Estimates for ideal, clean interfaces

ML-predicted r2SCAN+rVV10 gives P6/mmm CoSn(10-10) on I4/mmm MoSi2(001) an ideal work of separation of 2.9 J/m2.
ML-predicted r2SCAN+rVV10 predicts that R3̄m LiRhO₂(0001) with a Fm3̄m ZrB₁₂(111) overlayer (remark: this method failed a lab check: work of separation) has an ideal work of separation of 1 J/m2.
ML-predicted r2SCAN+rVV10 predicts that P63/mmc Hf3Al3C5(0001) on P63/mmc Tc(10-11) has an ideal work of separation of 4 J/m2.
ML-predicted r2SCAN+rVV10 gives P3₁21 IrGe₄(0001) with a P6₃/mmc Er(0001) overlayer an ideal work of separation of 3.6 J/m2.
ML-predicted r2SCAN+rVV10 predicts that P4132 Nb3Al2C(110) on Pm-3m PdCu3(110) has an ideal work of separation of 4 J/m2.
ML-predicted r2SCAN+rVV10 predicts that P4/nmm SrHCl(001) with a Fm3̄m Cu(100) overlayer (remark: this method failed a lab check: work of separation) has an ideal work of separation of 0.5 J/m2.
ML-predicted r2SCAN+rVV10 predicts that Pnma Na₂S₅(011) with a P3̄m1 SiTe₂(011̄1) overlayer (remark: this method failed a lab check: work of separation) has an ideal work of separation of 0.3 J/m2.
ML-predicted r2SCAN+rVV10 gives R-3m Ca2Pt3O8(0001) on R-3m Tl2O(0001) an ideal work of separation of 0.5 J/m2.
ML-predicted r2SCAN+rVV10 gives Fm3̄m Al(100) with a P2₁/m Nb₂Se₃(101̄) overlayer an ideal work of separation of 0.7 J/m2.
ML-predicted r2SCAN+rVV10 predicts that P63/mmc Co(0001) on I4/mcm W2B(211) has an ideal work of separation of 5.1 J/m2.
ML-predicted r2SCAN+rVV10 gives P3̄1c Ti₆O(101̄0) with a Pm3̄m Ni₃Si(110) overlayer an ideal work of separation of 5.5 J/m2.
ML-predicted r2SCAN+rVV10 gives P6₃/mmc Ti₂InN(0001) with a R3̄m Bi₃Se₄(0001) overlayer an ideal work of separation of 3.6 J/m2.
ML-predicted r2SCAN+rVV10 gives Co(0001) in contact with CaCO₃(101̄4) (remark: this method failed a lab check: a work of adhesion's change between two substrates) an ideal work of separation of 0.7 J/m2.
ML-predicted r2SCAN+rVV10 predicts that P6₃/mmc Sr(101̄1) with an I4/mcm CoSn₂(101) overlayer has an ideal work of separation of 1.6 J/m2.
ML-predicted r2SCAN+rVV10 gives Pnma Cr₃C(011) with a Fm3̄m HfB₁₂(100) overlayer an ideal work of separation of 5.2 J/m2.
ML-predicted r2SCAN+rVV10 predicts that P3̄m1 CaCd₂Sb₂(0001) with a R3̄ La₄Ti₃O₁₂(0001) overlayer has an ideal work of separation of 0.7 J/m2.
ML-predicted r2SCAN+rVV10 predicts that F4̄3m AlSb(110) with an I4/m Ti₅Se₄(100) overlayer (remark: this method failed a lab check: work of separation) has an ideal work of separation of 0.4 J/m2.
ML-predicted r2SCAN+rVV10 predicts that Pm3̄m SrHg(100) with a P2₁/m Nb₂Se₃(101̄) overlayer has an ideal work of separation of 1.5 J/m2.
ML-predicted r2SCAN+rVV10 predicts that P41212 Ti5Si4(001) on P-6m2 WN(10-10) has an ideal work of separation of 2.7 J/m2.
ML-predicted r2SCAN+rVV10 gives Fm3̄m Co₂FeAl(110) with a P3̄m1 PtTe₂(0001) overlayer an ideal work of separation of 1.7 J/m2.
ML-predicted r2SCAN+rVV10 predicts that Fd3̄m Ge(111) with a Pmmn RuB₂(100) overlayer (remark: this method failed a lab check: work of separation) has an ideal work of separation of 2.2 J/m2.
ML-predicted r2SCAN+rVV10 predicts that F4̄3m SiGe(110) with a P3̄m1 ZrTe₂(0001) overlayer (remark: this method failed a lab check: work of separation) has an ideal work of separation of 0.4 J/m2.
ML-predicted r2SCAN+rVV10 gives Pnma La₂TiO₅(001) with a Fm3̄m Li₂Te(110) overlayer an ideal work of separation of 0.8 J/m2.
ML-predicted r2SCAN+rVV10 predicts that Be(0001) in contact with VSi₂(112̄1) (remark: this method has passed no lab check, and failed one on pairs that react) has an ideal work of separation of 2.8 J/m2.